Machine-learning estimates, not calculations

ML-r²SCAN+rVV10 gives fcc Cu (100) on an antifluorite Rh₂P (111) substrate a work of separation of 2.68 J/m².
ML-r²SCAN+rVV10 gives P-6m2 MoP(0001) on P-4m2 InGaSb2(100) [zincblende (110)] (remark: this method failed a lab check: work of separation) a work of separation of 2.75 J/m².